{"compound": "Ta(110) on CeO2(111) (fluorite structure)", "method": "ML-r2SCAN+rVV10 with HSE06 band edges", "electron barrier [eV]": 0.65}
{"compound": "In(101) on ZnTiO3(10−14) (ilmenite structure)", "method": "ML-r2SCAN+rVV10 with HSE06 band edges", "electron barrier [eV]": 0.98}
{"compound": "Rh(111) on WO3(010) (monoclinic tungsten trioxide structure)", "method": "ML-r2SCAN+rVV10 with HSE06 band edges", "electron barrier [eV]": 0.05}
{"compound": "Au(001) on NaF(110) (rock salt structure)", "method": "ML-r2SCAN+rVV10 with HSE06 band edges", "electron barrier [eV]": 4.48}